Q: What does ML-r²SCAN give for a (211)-oriented Ga5Fe6B10Ru4 surface (I4/mmm)?
A: The ΔE_H2O* (r2SCAN) is -0.68 eV.

Q: What does an ML model of the study of adsorption in HSE06 (starting from r2SCAN's structures) give for a (012)-oriented InBaTe2 surface (P2_1/c)?
A: The hydrogen adsorption energy calculated with the HSE06 hybrid functional is 0.42 eV.

Task: estimate the ML-RPBE result for a (001)-oriented GaWTa2 surface (P4/mmm).
Answer: DFT-RPBE adsorption energy E_ads of Cl -1.93 eV

Task: estimate the ML-RPBE result for the (113) surface of Ta3V6Zn5Ag12 (P4/nmm).
Answer: DFT-RPBE adsorption energy E_ads of H -0.56 eV

Task: estimate the ML-RPBE result for the (111) surface of Co21Ge2In6 (Fm-3m).
Answer: DFT-RPBE adsorption energy E_ads of N -0.27 eV

Task: estimate the ML model of the study of adsorption in HSE06 (starting from r2SCAN's structures) result for the (110) surface of SmIr4Al2 (Pnnm).
Answer: hydrogen adsorption energy calculated with the HSE06 hybrid functional -0.97 eV

Q: What does ML-RPBE give for a (101)-oriented Sn5Ga10Y2Ba3 surface (Pnma)?
A: The DFT-RPBE adsorption energy E_ads of S is -1.65 eV.

Q: What does an ML model of the study of adsorption in HSE06+D4 (starting from r2SCAN's structures) give for a (011)-oriented ZnGa2BaO5 surface (Pnma)?
A: The OH adsorption energy (HSE06+D4) is 1.26 eV.

Task: estimate the ML-RPBE result for a (310)-oriented Li3As11 surface (Cm).
Answer: DFT-RPBE adsorption energy E_ads of O 0.20 eV

Task: estimate the ML model of the study of adsorption in HSE06+D4 (starting from r2SCAN's structures) result for the (211) surface of BaMn2SbP (I4mm).
Answer: E_ads(O) from HSE06+D4 -0.43 eV

Task: estimate the ML model of the study of adsorption in HSE06 (starting from r2SCAN's structures) result for the (10-10) surface of PtSn (P63/mmc).
Answer: hydrogen adsorption energy calculated with the HSE06 hybrid functional -0.22 eV

Q: What does an ML model of the study of adsorption in HSE06+D4 (starting from r2SCAN's structures) give for a (112)-oriented Au6Nb4Ta2Hf2N surface (I-4m2)?
A: The E_ads(O) from HSE06+D4 is -2.56 eV.

Q: What does ML-RPBE give for a (10-11)-oriented Pt2BiTe3 surface (P-3m1)?
A: The DFT-RPBE adsorption energy E_ads of H is 0.17 eV.

Q: What does ML-r²SCAN give for a (01-2)-oriented TiLiHF6 surface (P1)?
A: The energy of hydrogen adsorption with the regularized-restored SCAN (r²SCAN) functional is 0.47 eV.

Task: estimate the ML model of the study of adsorption in HSE06+D4 (starting from r2SCAN's structures) result for a (001)-oriented Ag2SeO4 surface (Pnnm).
Answer: E_ads(N) from HSE06+D4 3.11 eV

Q: What does ML-r²SCAN give for a (110)-oriented Sm10Te19 surface (P4_2/n)?
A: The ΔE_H2O* (r2SCAN) is -0.97 eV.